Formula & Symmetry & System & Functional & Remark & Result \\
\hline
Ti-ended Ti$_{2}$AlC(0001) covered by Mo(110) & - & - & ML-r2SCAN+rVV10 & this method failed a lab check & ideal work of separation 5.19 J/m² \\
a-As$_{0.8}$La$_{0.2}$O$_{2.3}$ on GaN & - & - & ML-r2SCAN with hybrid band edges & a learned potential made the glass; this method failed a lab check & electron barrier height 1.71 eV \\
(10-2) ScGaHfO$_{5}$ surface & No. 15 & - & ML-r2SCAN & - & surface formation energy 1.21 J/m² \\
Li$_{3}$Ba$_{2}$TaN$_{4}$ & No. 15 & - & ML-r2SCANh & - & ε$_{s}$ 17.0 \\
amorphous As$_{16}$Se$_{84}$ (at.%) & - & - & ML-r2SCAN+D3 & a learned potential made the glass & per-atom formation energy 0.05 eV per atom \\
ZnFeVO$_{5}$ & No. 15 & - & ML-r2SCAN & - & optical dielectric constant calculated with r2SCAN 5.61 \\
NbV$_{2}$Cl$_{6}$ & No. 12 & - & ML-r2SCAN+U+rVV10 & - & hole effective mass 6.6 mₑ \\
cubic BaSi$_{2}$ & - & single Ba ↔ Si site swap, charge: 0 & ML-r2SCAN & - & close anti-site pair energy 4.70 eV \\
La$_{2}$SrPtO$_{6}$ & No. 14 & neutral O vacancy, O-rich limit & ML-r2SCAN & - & defect formation energy 3.30 eV \\
PmScO$_{3}$ & No. 1 & - & ML-HSE06 & 4f levels left out & estimated band gap E$_{g}$ 5.83 eV \\
MoAl$_{2}$SnO$_{6}$ & No. 1 & - & ML-r2SCAN+U & - & modulus of rigidity (G) 80 GPa \\
BaCdGe & No. 194 & - & ML-r2SCAN & - & modulus of rigidity (G) 28.4 GPa \\